Predictions of a model fitted to DFT for materials that may not exist.

Ca3MgN2 (#12), neutral N vacancy, N-rich conditions | ML-PBEsol | energy of formation 2.62 eV
KGaSe2 (#15) | ML-HSE06 | predicted band-gap energy 3.10 eV